Learned estimates of DFT results for possibly hypothetical materials (not simulated directly):

ML-r²SCAN run on lutetium uranium oxide (Lu2UO6) (space group P321), absolute temperature 300 K finished: median heat-carrier speed = 2.32 km s⁻¹
ML-r2SCAN+rVV10 run on Ca2GeS4 (space group Cmmm), absolute temperature 300 K finished: median heat-carrier speed = 2.93 km s⁻¹
ML-r²SCAN run on bismuth cadmium oxide (Bi2CdO6) (space group Pnnm), absolute temperature 300 K finished: median heat-carrier speed = 2.18 km s⁻¹
ML-r²SCAN run on K3CuSi3S8 (space group Pca2_1), absolute temperature 300 K finished: median heat-carrier speed = 1.84 km s⁻¹
ML-r2SCAN+U run on CoIr4(PO4)6 (space group P-1), absolute temperature 300 K finished: median heat-carrier speed = 2.87 km s⁻¹
ML-r2SCAN+U run on Ba4InCo4Hg3F28 (space group P6_3mc), absolute temperature 300 K finished: median heat-carrier speed = 1.70 km s⁻¹
ML-r2SCAN+U run on holmium copper hafnium oxide (HoCu3Hf4O12) (space group Im-3), absolute temperature 300 K finished: median heat-carrier speed = 2.63 km s⁻¹
ML-r2SCAN+rVV10 run on calcium silver bismuth selenide (CaAgBiSe3) (space group Pm), absolute temperature 300 K finished: median heat-carrier speed = 1.54 km s⁻¹
ML-r²SCAN run on Ca2ZnAsP (space group Cmc2_1), absolute temperature 300 K finished: median heat-carrier speed = 2.72 km s⁻¹
ML-r2SCAN+rVV10 run on rubidium palladium phosphide (Rb2PdP2) (space group Cmcm), absolute temperature 300 K finished: median heat-carrier speed = 1.73 km s⁻¹
ML-r²SCAN run on Na2Ge2IClO12 (space group P312), absolute temperature 300 K finished: median heat-carrier speed = 3.21 km s⁻¹
ML-r²SCAN run on cesium tellurate (Cs2TeO4) (space group Pbcn), absolute temperature 300 K finished: median heat-carrier speed = 1.36 km s⁻¹
ML-r2SCAN+rVV10 run on ordered Mg0.2Cd0.8Se (space group R3m), absolute temperature 300 K finished: median heat-carrier speed = 1.72 km s⁻¹
ML-r2SCAN+rVV10 run on ZrTlInBr5Cl (space group P-1), absolute temperature 300 K finished: median heat-carrier speed = 1.119 km s⁻¹
ML-r²SCAN run on cesium bismuth antimonide (Cs4BiSb3) (space group P-1), absolute temperature 300 K finished: median heat-carrier speed = 1.078 km s⁻¹
ML-r²SCAN run on Sc4N2S3 (space group C2/m), absolute temperature 300 K finished: median heat-carrier speed = 3.62 km s⁻¹
ML-r²SCAN run on OsPS (space group P2_1/c), absolute temperature 300 K finished: median heat-carrier speed = 3.51 km s⁻¹
ML-r²SCAN run on Tb2O2(CN2) (space group P-3m1), absolute temperature 300 K finished: median heat-carrier speed = 2.73 km s⁻¹
ML-r²SCAN run on calcium strontium oxide (Ca3Sr4O7) (space group Immm), absolute temperature 300 K finished: median heat-carrier speed = 3.57 km s⁻¹
ML-r²SCAN run on potassium sodium tungsten oxide (K4Na2WO6) (space group P2_1/c), absolute temperature 300 K finished: median heat-carrier speed = 2.28 km s⁻¹
ML-r²SCAN run on holmium molybdenum boride (HoMoB4) (space group Pbam), absolute temperature 300 K finished: median heat-carrier speed = 4.23 km s⁻¹
ML-r²SCAN run on ordered Cd0.5Zn0.5As (space group Cm), absolute temperature 300 K finished: median heat-carrier speed = 1.90 km s⁻¹
ML-r2SCAN+rVV10 run on FeSnS3 (space group Pnma), at 300 K finished: median heat-carrier speed = 1.95 km s⁻¹
ML-r²SCAN run on ordered BeTe0.25S1.75 (space group F-43m), absolute temperature 300 K finished: median heat-carrier speed = 3.30 km s⁻¹
ML-r²SCAN run on YInS3 (space group Pnma), at 300 K finished: median heat-carrier speed = 2.16 km s⁻¹
ML-r²SCAN run on FrMg2Ti2P3O14 (space group P21), at 300 K finished: median heat-carrier speed = 2.47 km s⁻¹
ML-r2SCAN+rVV10 run on KBSe2 (space group C2/c), absolute temperature 300 K finished: median heat-carrier speed = 1.80 km s⁻¹
ML-r²SCAN run on K3Nd3Ta3Al2Ag5O19 (space group I-4), absolute temperature 300 K finished: median heat-carrier speed = 2.08 km s⁻¹
ML-r2SCAN+rVV10 run on Cs3K3Er2BrCl11 (space group R-3c), absolute temperature 300 K finished: median heat-carrier speed = 1.44 km s⁻¹
ML-r²SCAN run on K4Na2TeO6 (space group P2_1/c), absolute temperature 300 K finished: median heat-carrier speed = 2.49 km s⁻¹
ML-r²SCAN run on magnesium manganese scandium telluride (MgMnSc4Te8) (space group R3m), absolute temperature 300 K finished: median heat-carrier speed = 1.73 km s⁻¹
ML-r²SCAN run on InSi4Se3S5 (space group I2_12_12_1), absolute temperature 300 K finished: median heat-carrier speed = 1.77 km s⁻¹